Machine-learning estimates, not calculations

At the ML-HSE06 level, the Na–Mn complex ($\mathrm{Na_{i}}$–$\mathrm{Mn_{Al}}$) in wurtzite AlN shows an association energy (($\mathrm{Mn_{Al}}$–$\mathrm{Na_{i}}$)$^{1+}$ from $\mathrm{Mn_{Al}}^{0}$ + $\mathrm{Na_{i}}^{1+}$, positive if bound) of 0.29 eV.
According to ML-HSE06, As on Si's site next to interstitial vanadium (V, which isn't a vacancy) in diamond cubic Si in Fd-3m has an association energy (($\mathrm{As_{Si}}$–$\mathrm{vanadium_{i}}$)$^{1+}$ from $\mathrm{As_{Si}}^{1+}$ + $\mathrm{vanadium_{i}}^{0}$, positive if bound) of 0.16 eV.
According to ML-HSE06, the vacancy–In complex ($\mathrm{V_{O}}$–$\mathrm{In_{Ge}}$) in alpha-quartz GeO$_{2}$ has an association energy (n-type limit, E$_{F}$ = E$_{c}$, positive if bound) of 0.62 eV.
According to ML-predicted HSE06, the F–Mo complex ($\mathrm{F_{i}}$–$\mathrm{Mo_{Sn}}$) in cassiterite (SnO$_{2}$) has an association energy (p-type limit, E$_{F}$ = E$_{v}$, positive if bound) of -0.15 eV.
At the ML-predicted r²SCAN level, vanadium migration by the interstitial mechanism in Sc2O3 in Ia-3 (bixbyite, charge +3) shows a migration barrier of 1.87 eV.
At the estimated HSE06 level, the N–Al complex ($\mathrm{N_{i}}$–$\mathrm{Al_{Hf}}$) in baddeleyite-type HfO$_{2}$ shows an association energy (($\mathrm{Al_{Hf}}$–$\mathrm{N_{i}}$)$^{2-}$ from $\mathrm{Al_{Hf}}^{1-}$ + $\mathrm{N_{i}}^{1-}$, positive if bound) of 0.33 eV.
According to ML-predicted HSE06, the Sb–Li complex ($\mathrm{Sb_{Al}}$–$\mathrm{Li_{Al}}$) in alpha-Al$_{2}$O$_{3}$ in R$\bar{3}$c has an association energy (($\mathrm{Li_{Al}}$–$\mathrm{Sb_{Al}}$)$^{1+}$ from $\mathrm{Li_{Al}}^{1-}$ + $\mathrm{Sb_{Al}}^{2+}$, positive if bound) of 1.38 eV.
At the ML-estimated HSE06 level, the Ta–O complex ($\mathrm{Ta_{Zr}}$–$\mathrm{O_{Zr}}$) in m-ZrO$_{2}$ shows an association energy (($\mathrm{O_{Zr}}$–$\mathrm{Ta_{Zr}}$)$^{2-}$ from $\mathrm{O_{Zr}}^{3-}$ + $\mathrm{Ta_{Zr}}^{1+}$, positive if bound) of 0.97 eV.